Machine-learning estimates, not calculations

* V<sub>2</sub>B<sub>3</sub> (111) [Cmcm] on a Sm (0001) [P6<sub>3</sub>/mmc] substrate: ML-predicted r²SCAN+rVV10 work of separation 3.32 J/m²
* LaRh (010) [Cmcm] on a HfH<sub>2</sub> (101) [I4/mmm] substrate: ML-predicted r²SCAN+rVV10 work of separation 1.52 J/m²